These calculated values have been blurred a little, so none is exact.

When a pair made of a fluorine substitutional on oxygen and an yttrium substitutional on lanthanum (F$_{O}$–Y$_{La}$) in A-La$_2$O$_3$ is treated with approximate DFT-r2SCAN, the lowest energy found relative to the nearest pair (charge +1, 4.79 Å apart) is 0.1 eV.
The approximate r2SCAN+rVV10 functional places the work of separation for I4/mmm NbPd3(112) on Pmmn Cu3Sn(100) at 3.38 J/m².
In the approximate r2SCAN+rVV10 with HSE06 band edges description of InSe on WS2 (remark: this method failed a lab check: barrier for holes), the hole barrier from the lower sheet into the upper is 0.70 eV.
The entry for diffusion of the Cr$_{Ti}$-Va$_{Ti}$ complex in C54 TiSi$_2$ records the approximate DFT-r2SCAN top of the highest hop in which the guest moves as about 3.59 eV.
The approximate HSE06 + SOC data give the hole barrier from the first layer into the second for GaAs0.5625P0.3125Sb0.125/Al0.5625Ga0.4375As0.9375P0.0625 on GaAs(001) as 0.45 eV.
For a pair made of a silicon substitutional on aluminum and hydrogen at an interstitial site (Si$_{Al}$–H$_{i}$) in rhombohedral perovskite LaAlO$_3$ (remark: Si_Al–H_i(+2) is lower with its parts further apart), the approximate DFT-HSE06 transition level above valence band (+2/0) is about 3.75 eV.
In the case of diffusion of the In$_{Rh}$-Va$_{Rh}$ complex in fcc Rh, the activation energy of diffusion from approximate DFT-r2SCAN is 3.53 eV.
In the case of a pair made of a carbon substitutional on phosphorus and a carbon substitutional on phosphorus (C$_{P}$–C$_{P}$) in zinc-blende InP (F-43m) (remark: the host may rearrange around C_P–C_P(0)), the binding energy (positive if they attract) (between neutral defects) from approximate DFT-HSE06 is about 1.3 eV.
The approximate DFT-HSE06 value of the binding energy (positive if they attract) (between neutral defects) for Mg on Hf's site next to N on O's site in HfO2 (Pca21) (remark: the host may rearrange around Mg_Hf–N_O(0); the host may rearrange around Mg_Hf(0)) is 3.38 eV.
The value we adopt for the approximate DFT-HSE06 segregation energy (from the interior of Al0.25Ga0.75N) of Fe_Al or Fe_Ga at the Al$_{0.25}$Ga$_{0.75}$N/GaN(0001) interface (2.85×10¹⁴ per cm²) is -0.01 eV.
